{"compound": "Rb5Gd3O3", "space_group": "C2/m", "system": "O migration by the vacancy mechanism, path: the easiest", "method": "ML-r²SCAN on a learned potential's paths", "migration energy [eV]": 1.4}
{"compound": "RbVO3", "space_group": "Pbcm", "method": "ML-hybrid DFT (HSE06)", "ε_∞": 2.9}
{"compound": "HgTaF₆", "space_group": "No. 148", "method": "ML-r²SCAN+U", "remark": "without LO-TO splitting", "highest optical phonon frequency at Γ [cm-1]": 676}
{"compound": "SrInReO₆", "space_group": "No. 163", "system": "(0001) surface", "method": "ML-DFT (r2SCAN)", "γ_surf [J m⁻²]": 0.7}